Estimated by a model fitted to DFT

## α-Ga(100)/hexagonal NiSb(10-10) interface
ML-predicted r2SCAN+rVV10 results
work of separation: 1.34 J/m²

## cubic TiRu(100)/cubic Mg2Ge(110) interface
ML-predicted r2SCAN+rVV10 results
remark: this method failed a lab check: work of separation
work of separation: 2.9 J/m²

## Cu3Au(111) on In2O3(0001) (corundum structure)
ML-predicted r2SCAN+rVV10 results
remark: this method failed a lab check: a work of adhesion's change between two substrates
work of separation: 2.22 J/m²

## C49 ZrSi2(021)/rhombohedral BaSnF6(11-20) interface
ML-predicted r2SCAN+rVV10 results
remark: this method failed a lab check: work of separation
work of separation: 0.58 J/m²

## orthorhombic ScGe2(010)/cubic HfRu(110) interface
ML-predicted r2SCAN+rVV10 results
work of separation: 3.76 J/m²

## P63/mmc Ti2AlN(0001) on P42/mnm GeO2(101)
ML-predicted r2SCAN+rVV10 results
remark: this method failed a lab check: work of separation
work of separation: 5.6 J/m²

## 1:2 ordered perovskite Ba3MgNb2O9(0001)/orthorhombic LaGaO3(110) interface
ML-predicted r2SCAN+rVV10 results
work of separation: 1.87 J/m²

## cubic YB12(110)/γ-Sr2GeSe4(100) interface
ML-predicted r2SCAN+rVV10 results
remark: this method failed a lab check: work of separation
work of separation: 1.15 J/m²

## Pm-3m HoRh(110) on Pna21 BiInO3(100)
ML-predicted r2SCAN+rVV10 results
remark: this method failed a lab check: work of separation
work of separation: 2.82 J/m²

## rhombohedral KDyS2(0001)/tetragonal Sr4P2O(110) interface
ML-predicted r2SCAN+rVV10 results
work of separation: 0.79 J/m²

## orthorhombic Ir2Si(010)/D022 NbGa3(001) interface
ML-predicted r2SCAN+rVV10 results
work of separation: 4.32 J/m²

## monoclinic Pt6Si5(001)/tetragonal AgYTe2(100) interface
ML-predicted r2SCAN+rVV10 results
remark: this method failed a lab check: work of separation
work of separation: 1.33 J/m²

## cubic PdCu3(110)/tetragonal MoSi2(001) interface
ML-predicted r2SCAN+rVV10 results
work of separation: 3.69 J/m²

## Fd-3m Ti2C(100) on Pnma YF3(010)
ML-predicted r2SCAN+rVV10 results
remark: this method failed a lab check: work of separation
work of separation: 0.82 J/m²

## monoclinic Cu2GeS3(010)/cubic Y2O3(110) interface
ML-predicted r2SCAN+rVV10 results
work of separation: 1.48 J/m²

## AlB2-type YSi2(10-10)/trirutile ZnSb2O6(100) interface
ML-predicted r2SCAN+rVV10 results
remark: this method failed a lab check: work of separation
work of separation: 2.67 J/m²

## orthorhombic IrSi(101)/hexagonal Ni3N(10-11) interface
ML-predicted r2SCAN+rVV10 results
work of separation: 4.22 J/m²

## fcc Ag(110)/cubic CoSi(110) interface
ML-predicted r2SCAN+rVV10 results
work of separation: 2.09 J/m²

## Pm-3n Nb3Sn(100) on Ibam Ti6Ge5(010)
ML-predicted r2SCAN+rVV10 results
work of separation: 3.48 J/m²

## Pmmn Cu3Ge(001) on P4/mmm PdHg(101)
ML-predicted r2SCAN+rVV10 results
work of separation: 2.24 J/m²

## tetragonal Ta2Si(211)/hexagonal V2AlC(0001) interface
ML-predicted r2SCAN+rVV10 results
work of separation: 5.19 J/m²

## cubic Ta3Al2C(110)/cubic V3Sb(110) interface
ML-predicted r2SCAN+rVV10 results
work of separation: 5.61 J/m²

## interface between Na(110) and monoclinic tungsten trioxide-type WO3(010)
ML-predicted r2SCAN+rVV10 results
remark: this method failed a lab check: a work of adhesion's change between two substrates
work of separation: 1.69 J/m²

## perovskite GdGaO3(100)/ferroelectric orthorhombic ZrO2(100) interface
ML-predicted r2SCAN+rVV10 results
work of separation: 2.13 J/m²

## rock-salt LiF(100)/tetragonal BaZrN2(001) interface
ML-predicted r2SCAN+rVV10 results
work of separation: 0.45 J/m²

## Pm-3m LaZn(110) on I4/m Nb5Te4(110)
ML-predicted r2SCAN+rVV10 results
work of separation: 1.35 J/m²

## α-Ga(001)/PbFCl-type NdSF(001) interface
ML-predicted r2SCAN+rVV10 results
remark: this method failed a lab check: work of separation
work of separation: 0.73 J/m²

## Pmmn RuB2(110) on Fm-3m Ca(100)
ML-predicted r2SCAN+rVV10 results
work of separation: 2.61 J/m²

## RuAl(110) on YAlO3(001) (orthorhombic perovskite structure)
ML-predicted r2SCAN+rVV10 results
remark: this method failed a lab check: a work of adhesion's change between two substrates
work of separation: 1.74 J/m²

## Fd-3m Fe3O4(111) on Cmcm CaTi2O4(010)
ML-predicted r2SCAN+rVV10 results
work of separation: 2 J/m²

## orthorhombic SrRuO3(010)/orthorhombic Rb2Se3(010) interface
ML-predicted r2SCAN+rVV10 results
remark: this method failed a lab check: work of separation
work of separation: 1.1 J/m²

## B2 TiTc(100)/tetragonal Cr5B3(112) interface
ML-predicted r2SCAN+rVV10 results
work of separation: 5.71 J/m²